Cs$_2$Nb$_{21}$Zn$_{14}$Ge$_3$Pt$_{31}$ (P3m1, No. 156) by ML-r²SCAN → unscreened plasma frequency 2.28 eV
CoZnGa$_4$ (Ibam, No. 72) by ML-r²SCAN → unscreened plasma frequency 4.02 eV
Pr$_6$GeP$_2$Se$_3$ (C2/m, No. 12) by ML-r2SCAN+rVV10 → unscreened plasma frequency 3.73 eV
PtCuAgAu (P4mm) by ML-r²SCAN → unscreened plasma frequency 6.93 eV
Y6Ge4SiTe (P21/m) by ML-r²SCAN → unscreened plasma frequency 2.41 eV
Cd2Ni3As2P2Pt3 (P-6m2) by ML-r²SCAN → unscreened plasma frequency 4.40 eV
Cr3Co8B12Mo4W (P1) by ML-r²SCAN → unscreened plasma frequency 1.90 eV
Sr2PtAgAl4 (Amm2) by ML-r²SCAN → unscreened plasma frequency 4.17 eV
Y$_5$Pd$_2$Ru$_{19}$ (P4/mmm, No. 123) by ML-r²SCAN → unscreened plasma frequency 3.76 eV
CuPtSe$_4$ (C2/m, No. 12) by ML-r2SCAN+rVV10 → unscreened plasma frequency 3.96 eV
NaCu3Ni2S8 (I4/mmm) by ML-r²SCAN → unscreened plasma frequency 2.35 eV
BaIn$_2$Ag$_3$ (Cmcm, No. 63) by ML-r²SCAN → unscreened plasma frequency 3.41 eV